Rough figures, taken from calculations and perturbed at random

Task: estimate the approximate HSE06 result for S on O's site next to Ti on Hf's site in monoclinic HfO2 (P21/c).
Answer: transition level ε(0/−1) measured from the VBM 3.66 eV

Q: What does approximate HSE06 give for La on Zr's site next to W on Hf's site in HfZrO4 (Pc) (an ordered alloy)?
A: The transition level ε(+1/0) measured from the VBM is 2.83 eV.